| Crystal | Space group | Method | Static dielectric constant |
|---|---|---|---|
| tetragonal Al$_{2}$Te$_{4}$Zn | I$\bar{4}$ | ML-r²SCAN | 10 |
| triclinic C$_{22}$H$_{18}$O$_{8}$ | P$\bar{1}$ | ML-r2SCAN and r2SCAN+rVV10 | 4.2 |
| orthorhombic Al$_{2}$Mo$_{3}$O$_{12}$ | - | ML-r2SCAN+U, with HSE06's ε∞ | 6.4 |
| orthorhombic ordered Ba$_{0.2}$Ca$_{2.8}$Sb$_{1.6}$P$_{0.4}$ | Ibam | ML-r2SCAN and r2SCAN+rVV10 | 17 |
| orthorhombic InNiO$_{6}$Sr$_{3}$ | Cccm | ML-r2SCAN+U and HSE06 | 13 |
| monoclinic AuCuGdO$_{6}$Ti | Pc | ML-r2SCAN+U, with HSE06's ε∞ | 23 |
| orthorhombic BrCuHO | Pbca | ML-r²SCAN | 8 |
| ScGaHfO5 | Cmc21 | ML-r²SCAN | 13 |
| triclinic ordered ZnTe$_{0.8}$S$_{0.2}$ | P$\bar{1}$ | ML-r2SCANh | 10 |
| rhombohedral Ca$_{2}$O$_{3}$Sr | R32 | ML-r²SCAN | 15 |
| Bi2OTeS | P4/nmm | ML-r²SCAN | 172 |
| BaGaTaO5 | C2/c | ML-HSE06 | 23 |
| Y2SiO5 | C2/m | ML-r²SCAN | 11 |
| tetragonal CaH$_{4}$Ra | P4/nmm | ML-r²SCAN | 12 |
| rhombohedral O$_{9}$ScV$_{3}$ | R$\bar{3}$m | ML-r²SCAN | 12 |
| tetragonal Hf$_{4}$O$_{12}$Sb$_{2}$Sr | I4/m | ML-r²SCAN | 24 |